## NdFeSn2 (space group Cmcm), (010) surface
ML-DFT (r2SCAN) results
surface energy γ: 0.81 J/m^2

## bilayer HgBi2Se4
ML-r²SCAN+rVV10 results
remark: this method failed a lab check
work of separation: 0.365 J/m^2

## Au3 Ca1 Pd1(100) (space group Cmcm, no. 63)
ML-DFT (r2SCAN) results
vacuum work function: 4.19 eV

## Cr2 Ni1 Se2 (space group R-3m, no. 166)
ML-DFT (r2SCAN) results
shear elastic modulus: 27.1 GPa

## C2 Ca1 Ga2 (space group P-3m1, no. 164)
ML-DFT (r2SCAN) results
εs: 20.0

## Al1 N3 Si1 Sr1 (space group Cc, no. 9), Co(Al)
ML-hybrid DFT (HSE06) results
remark: further charges may be stable
ε(0/-1) − Ev: 1.45 eV

## Ca12 Gd2 La9 O30 Sm1 (space group C2, no. 5)
ML-DFT (r2SCAN) results
remark: without LO-TO splitting
highest optical phonon frequency at Γ: 538 cm-1

## Hf2 Li1 N3 (space group Cmc2_1, no. 36), 300 K
ML-DFT (r2SCAN) results
monoisotopic lattice thermal conductivity: 19.1 W/(m K)

## hexagonal WS2(0001)/orthorhombic Zn2SnO4(101) [spinel (111)]
ML-r²SCAN+rVV10 with HSE06 band edges results
VBO (WS2 − Zn2SnO4): 0.25 eV

## N7 O1 Zn9 (space group P3m1, no. 156)
ML-DFT (r2SCAN) results
bulk modulus B: 151 GPa

## amorphous Se82Ta18 oxide
ML-DFT (r2SCAN) results
remark: a learned potential made the glass
energy of formation: -1.73 eV/atom

## interface of InGaAs (In content 87.5%) with GaAs, pseudomorphic on GaAs(110)
ML-HSE06 with spin–orbit coupling results
remark: this method failed a lab check
CBO (GaAs − In0.875Ga0.125As): 0.50 eV

## Ba2 Ni1 O6 Re1(101) (space group I4/m, no. 87)
ML-DFT (r2SCAN) results
vacuum work function: 2.72 eV

## Ba1 N4 Sr1 Th2(101) (space group Immm, no. 71), from the bulk band edges
ML-DFT (r2SCAN) results
IP: 2.06 eV

## a-Co11N31Zr58
ML-DFT (r2SCAN) results
remark: a learned potential made the glass; the modulus is about 15% above a fully relaxed glass's
E-modulus: 147 GPa

## Al3OF7 (space group C2), (201) surface, from the bulk band edges
ML-hybrid DFT (HSE06) results
IP: 11.63 eV